Estimates, from a fitted model

# ML-estimated optical refractive index; ML-estimated coefficient of thermal conductivity [W m⁻¹ K⁻¹]; ML-estimated compression modulus [GPa]; ML-estimated θ_D [K]
Sr<sub>2</sub>TiIrN<sub>4</sub> 2.7 4.68 134 389
Tl<sub>2</sub>Cd<sub>2</sub>S<sub>2.97</sub>Se<sub>0.03</sub>O<sub>12</sub> (P2<sub>1</sub>3) 1.7 1.25 36.1 271
(NH4)2PtCl4 1.8 1.54 17.3 235
RhGaO<sub>3</sub> 2.7 9.9 231 513
NbTlS<sub>3</sub> (Pnma) 3.2 0.91 34.2 207
RbPbC<sub>5</sub>SN<sub>7</sub> 1.8 1.51 18.3 196
Ag<sub>8</sub>Ge<sub>0.92</sub>Si<sub>0.08</sub>S<sub>6</sub> 2.7 0.269 51 170
PH<sub>4</sub>HgCl<sub>3</sub> 1.8 0.66 11.1 152
BaGd2Fe2Si2S10 2.5 0.97 59 292
NaRb2TiF6 1.4 1.43 41.8 332
KBe<sub>4</sub>SbO<sub>7</sub> 1.7 4.26 120 661
RbTeClO3 (P21/m) 1.6 1.66 19.7 192
K2Mg2Se3O12 1.6 2.04 41.6 360
Si<sub>0.73</sub>Ge<sub>0.27</sub> 3.6 53 90 515
SrBrF<sub>0.9</sub>Cl<sub>0.1</sub> 1.7 1.28 49.2 249
Ca0.31Sr0.38Co0.0248Zn0.2852F2 1.4 1.64 68 368